Machine-learning estimates, not calculations

Q: What does ML-predicted r²SCAN+rVV10 give for P4/nmm ThOS(001) on P-62m SrP(10-10)?
A: The work of separation is 0.87 J m⁻².

Q: What does ML-predicted r²SCAN+rVV10 give for Fd-3m TiW(100) [bcc (100)] on Pm-3m MgAg(110)?
A: The work of separation is 2.43 J m⁻².

Task: estimate the ML-predicted r²SCAN+rVV10 result for an ErSb(100)/tetragonal YSi2(001) junction.
Answer: work of separation 1.16 J m⁻²

Q: What does ML-predicted r²SCAN+rVV10 give for a SrNb4O6(001)/LiGa(100) junction?
A: The work of separation is 1.63 J m⁻².